Estimated by a model fitted to DFT

| compound | symmetry | case | method | remark | result |
|---|---|---|---|---|---|
| 3C-SiC | - | complex of Al replacing a Si atom and a Fe atom at an interstitial site | ML-estimated HSE06 | - | fixed-charge binding energy (q = +1) 1.44 eV |
| rock-salt MgO | - | Be_Mg-Lu_Mg complex | ML-HSE06 | shallow levels aren't counted | ε(-1/-2) referenced to the valence band edge 6.52 eV |
| crystalline InGaZnO4, with Ga and Zn ordered in rows | - | nearest-neighbor pair of a V_O vacancy and Nb in place of one Zn atom | ML-predicted HSE06 | - | Fermi-level-dependent binding energy at the valence band's top -1.46 eV |
| zinc-blende GaP | F-43m | Ge_Ga-Li_Ga complex | ML-HSE06 | - | neutral complex dissociation energy 2.58 eV |
| β-Si3N4 | - | Li-on-Si substitution adjacent to H at an interstitial site | estimated HSE06 | shallow levels aren't counted | thermodynamic charge transition level (+1/0) from the valence band 0.24 eV |
| bixbyite Sc2O3 | - | Ta-on-Sc substitution paired with C substituting for O at nearest-neighbour distance | surrogate HSE06 | - | binding energy (attraction positive) for C_O(-1) + Ta_Sc(+2) → C_O–Ta_Sc(+1) 1.62 eV |
| GeO2 | P42/mnm | interstitial As atoms carrying total charge +3, rutile | ML-HSE06 | - | long-range migration barrier 2.08 eV |
| Si2N2O | Cmc21 | Ga on Si's site next to interstitial K | ML-estimated HSE06 | - | energy lowering upon pairing, Ga_Si(-1) + K_i(+1) → Ga_Si–K_i(0) 1.03 eV |
| bixbyite In2O3 | - | Fe in place of one In atom next to an O atom at an interstitial site | estimated HSE06 | - | binding energy (attraction positive) for Fe_In(0) + O_i(+1) → Fe_In–O_i(+1) 0.59 eV |
| α-quartz SiO2 | - | Ga in place of one O atom next to an Y atom occupying a Si site | estimated HSE06 | - | binding energy of the pair in charge state +3 4.69 eV |
| zinc-blende ZnS | - | W interstitial carrying total charge +2 | estimated HSE06 | - | migration barrier 1.22 eV |
| tetragonal SrTiO3 | - | B_Ti-Te_O complex | ML-estimated HSE06 | shallow levels aren't counted | +3/+1 transition level relative to the CBM (downward) 2.15 eV |
| bulk 2H-MoS2 | - | nearest-neighbour configuration of a single S vacancy and one Be atom in an interstitial position | estimated HSE06 | - | binding energy (attraction positive) for v_S(-1) + Be_i(+1) → v_S–Be_i(0) 2.46 eV |
| 2H-AlN | - | C_N substitution next to Sb in place of one Al atom | ML-predicted HSE06 | shallow levels aren't counted | ε(+1/-1) referenced to the valence band edge 4.37 eV |
| wurtzite GaN | - | nearest-neighbour pair of F occupying one N site and the C-on-N substitution | estimated HSE06 | - | binding energy evaluated at the conduction band's bottom 0.42 eV |
| zinc-blende BAs | - | complex of Ta in place of one B atom and Y at a B site | surrogate HSE06 | - | binding energy of the +1 complex 0.21 eV |
| HfZrO4 | Pc | iron replacing a hafnium atom paired with interstitial copper, an ordered alloy | ML-estimated HSE06 | shallow levels aren't counted | +1/0 level, VBM-referenced 2.6 eV |
| rhombohedral LaAlO3 | - | Re on La's site next to Sr on La's site | surrogate HSE06 | - | binding energy for Re_La(-1) + Sr_La(-1) → Re_La–Sr_La(-2) -0.05 eV |
| AlAs | F-43m | vacancy-mediated N diffusion, zinc-blende, on As's site, paired with a vacancy of As, charge -2 | ML-predicted r2SCAN | - | hopping barrier for long-range diffusion 2.58 eV |
| α-Al2O3 | - | Fe_Al-Fe_Al complex | ML-estimated HSE06 | - | binding energy for all-neutral constituents 0.29 eV |
| ZB InP | - | 1NN complex of Ga on the P sublattice with substitutional N on the P site | surrogate HSE06 | shallow levels aren't counted | 0/-1 thermodynamic level (from VBM) 0.89 eV |
| silicon | - | interstitial Cl next to interstitial Cr | ML-HSE06 | shallow levels aren't counted | ε(+2/+1) above the valence band maximum 0.28 eV |
| zinc-blende GaAs | - | Na on Ga's site next to Sc on Ga's site | ML-HSE06 | - | binding energy evaluated at mid-gap -0.02 eV |
| 2H-WSe2 | - | interstitial Cr as a nearest neighbour of the Sn-on-W substitution | ML-predicted HSE06 | - | binding energy evaluated at the conduction band's bottom 1.05 eV |